Task: estimate the ML-r²SCAN result for IrGe in contact with AlSb (001).
Answer: interfacial energy γ 0.37 J/m²

Task: estimate the ML-r2SCAN+rVV10 result for As4PdPt [P21/c].
Answer: shear modulus μ 85 GPa

Task: estimate the ML-r2SCAN+rVV10 result for C2H3BrCu2N4S [C2/c].
Answer: effective mass of electrons 4.4 mₑ

Task: estimate the ML-r2SCAN with HSE06 band edges result for an O_S center in FePS [P21/c] (remark: further charges may be stable).
Answer: (+1/0) level relative to the valence band maximum 0.66 eV

Q: What does ML-r2SCAN and r2SCAN+rVV10 give for BaGeLi2S2Se2 [C2]?
A: The low-frequency dielectric constant is 9.5.

Task: estimate the ML-HSE result for Ba2Sn3O8 [C2/m].
Answer: ε∞ 3.35

Task: estimate the ML-HSE06 + SOC result for GaSb/In0.25Al0.75As on AlSb(001) (remark: this method failed a lab check).
Answer: conduction-band edge of the second layer above that of the first layer -0.03 eV

Q: What does ML-r2SCAN+U give for the (0 0 1) surface plane of FeO4P [C2/m]?
A: The ionization energy is 7.87 eV.

Q: What does ML-r²SCAN give for the (0001) surface plane of Ba9Ge3N2 [P-3m1]?
A: The surface energy per unit area is 0.38 J/m².

Task: estimate the ML-HSE result for a V_O center in Al2NiO4 [Fd-3m] (remark: further charges may be stable).
Answer: (+1/0) level relative to the valence band maximum 2.40 eV

Q: What does ML-r²SCAN give for RbLiMoO4 [Cc] (remark: without LO-TO splitting)?
A: The top zone-centre optical mode is 939 1/cm.

Q: What does ML-r2SCAN, quasi-harmonic to first order give for Th3N4 [I-43d]?
A: The mean linear thermal expansion coefficient at 300 K from r2SCAN is 9.8 ×10⁻⁶ K⁻¹.

Task: estimate the ML-HSE06 + SOC result for the GaAsSb (93.75% Sb)–InAsP (43.75% P) heterointerface (substrate: GaSb(110)) (remark: this method failed a lab check).
Answer: conduction-band edge of the second layer above that of the first layer -0.70 eV

Task: estimate the ML-r²SCAN result for the (1 1 0) surface plane of Cu8Pt [I4/mmm].
Answer: surface energy per unit area 1.74 J/m²

Task: estimate the ML-r²SCAN result for a-CoNbC (atomic ratio Co:Nb:C = 78:8:14) (remark: a learned potential made the glass).
Answer: mass density 8.55 g/cc

Q: What does ML-r2SCAN with HSE06 band edges give for a Mn_Nb center in LuNbO4 [I41/a] (remark: further charges may be stable)?
A: The (+1/0) level relative to the valence band maximum is 1.31 eV.

Task: estimate the ML-r2SCAN+U result for Cr3LaO6 [C2/m].
Answer: formation energy from the elements -2.75 eV/atom

Task: estimate the ML-r2SCAN+rVV10 with HSE06 band edges result for P63/mmc Nb2GaC(0001) on F-43m NbRuSb(110) (remark: this method failed a lab check).
Answer: n-SBH 0.29 eV

Task: estimate the ML-r²SCAN result for the (01-12) surface plane of ordered NaBa1.5Sr1.5CaIn3N6 [R-3m].
Answer: ionization energy 2.82 eV

Task: estimate the ML-r2SCAN+rVV10 result for amorphous Si70B19Al11 oxynitride with 62% N (remark: a learned potential made the glass).
Answer: energy of formation ΔEf -1.67 eV/atom

Task: estimate the ML-r²SCAN result for Pd3Y [Pm-3m].
Answer: shear modulus μ 57 GPa

Task: estimate the ML-r2SCAN with HSE06 band edges result for a Ni_Sn center in ordered BeSn0.5Si0.5As2 [I-4] (at the allowed chemical potentials that minimize its formation energy) (remark: further charges may be stable).
Answer: defect formation energy with EF halfway between the VBM and CBM 1.59 eV

Q: What does ML-r2SCAN+rVV10 with HSE06 band edges give for tetragonal MgF2 (110) with a hexagonal NbN (10-10) overlayer (remark: this method failed a lab check)?
A: The n-SBH is 4.08 eV.

Task: estimate the ML-r²SCAN result for Cu4U5O17 [P-1].
Answer: isotopically pure average lattice thermal conductivity at 300 K (r2SCAN, BTE) 2.05 W/(m·K)